K3YO4 (P-1) | ML-r²SCAN (remark: without LO-TO splitting) | highest Γ-point phonon frequency 776 1/cm
MnFeF6 (R-3) | ML-r²SCAN+U (remark: without LO-TO splitting) | highest Γ-point phonon frequency 596 1/cm
Sr₅Au₂O₈ (I4/mmm) | ML-r²SCAN (remark: without LO-TO splitting) | highest Γ-point phonon frequency 574 1/cm
Cs2Rb4Sn3As6 (P-1) | ML-r²SCANh (remark: without LO-TO splitting) | highest Γ-point phonon frequency 247 1/cm
Hf₅Sb₉PRu₂ (R3̄m) | ML-r²SCAN (remark: without LO-TO splitting) | highest Γ-point phonon frequency 283 1/cm
LiVWO₆ (Pbcn) | ML-r²SCAN (remark: without LO-TO splitting) | highest Γ-point phonon frequency 994 1/cm
MgAl2Si10O24 (Cm) | ML-r²SCAN (remark: without LO-TO splitting) | highest Γ-point phonon frequency 1269 1/cm
La3NSe3 (P21/c) | ML-r²SCAN+rVV10 (remark: without LO-TO splitting) | highest Γ-point phonon frequency 483 1/cm
FeW₆O₁₃ (R3̄) | ML-r²SCAN+U (remark: without LO-TO splitting) | highest Γ-point phonon frequency 821 1/cm
digallium trisulfide (Ga₂S₃) (Pna2₁) | ML-r²SCAN+U (remark: without LO-TO splitting) | highest Γ-point phonon frequency 418 1/cm
LiMgPS₄ (I4̄) | ML-r²SCAN (remark: without LO-TO splitting) | highest Γ-point phonon frequency 532 1/cm
sodium perchlorate (NaClO₄) (Pnma) | ML-r²SCAN (remark: without LO-TO splitting) | highest Γ-point phonon frequency 1199 1/cm
Hg₃(PO₄)Cl (P4mm) | ML-r²SCAN (remark: without LO-TO splitting) | highest Γ-point phonon frequency 1060 1/cm
K₂Ti₃O₇ (Iba2) | ML-r²SCAN+U (remark: without LO-TO splitting) | highest Γ-point phonon frequency 887 1/cm
LaHfRh (C2/c) | ML-r²SCAN (remark: without LO-TO splitting) | highest Γ-point phonon frequency 174 1/cm
carbon tet (CCl₄) (P2₁/c) | ML-r²SCAN+rVV10 (remark: without LO-TO splitting) | highest Γ-point phonon frequency 909 1/cm
V₁₆SiC₄ (C2/m) | ML-r²SCAN (remark: without LO-TO splitting) | highest Γ-point phonon frequency 681 1/cm
Li₂NiZr₃O₈ (P4₃32) | ML-r²SCAN+U (remark: without LO-TO splitting) | highest Γ-point phonon frequency 695 1/cm
Y₃Ru (Cmcm) | ML-r²SCAN (remark: without LO-TO splitting) | highest Γ-point phonon frequency 170 1/cm
RbTaO3 (Pbca) | ML-r²SCAN (remark: without LO-TO splitting) | highest Γ-point phonon frequency 933 1/cm
Bi₃AlO₆ (Cmc2₁) | ML-r²SCANh (remark: without LO-TO splitting) | highest Γ-point phonon frequency 761 1/cm
ordered KMgSb₀.₅As₀.₅ (P2₁/c) | ML-r²SCAN+rVV10 (remark: without LO-TO splitting) | highest Γ-point phonon frequency 286 1/cm
Al₂OSeS (P1̄) | ML-HSE06+D3 (remark: without LO-TO splitting) | highest Γ-point phonon frequency 840 1/cm
HfSiNiPt (P2₁/m) | ML-r²SCAN (remark: without LO-TO splitting) | highest Γ-point phonon frequency 389 1/cm
Sb₂O(SO₄)₂ (P4₁2₁2) | ML-HSE (remark: without LO-TO splitting) | highest Γ-point phonon frequency 1236 1/cm
C₈H₂₂N₂O₇ (P2₁) | ML-r²SCAN (remark: without LO-TO splitting) | highest Γ-point phonon frequency 3514 1/cm
CaZnO₂ (P4/mmm) | ML-r²SCAN (remark: without LO-TO splitting) | highest Γ-point phonon frequency 464 1/cm
SrB4O6F2 (P-1) | ML-r²SCAN (remark: without LO-TO splitting) | highest Γ-point phonon frequency 1476 1/cm
Y₂W₂O₇ (C2) | ML-r²SCAN+U (remark: without LO-TO splitting) | highest Γ-point phonon frequency 767 1/cm
Ra3V2PbO9 (P63/mmc) | ML-r²SCAN+U (remark: without LO-TO splitting) | highest Γ-point phonon frequency 863 1/cm
RbGeO(AsO₄) (C2/c) | ML-r²SCAN (remark: without LO-TO splitting) | highest Γ-point phonon frequency 929 1/cm
Ni₃TiO₅ (P1̄) | ML-r²SCAN+U (remark: without LO-TO splitting) | highest Γ-point phonon frequency 678 1/cm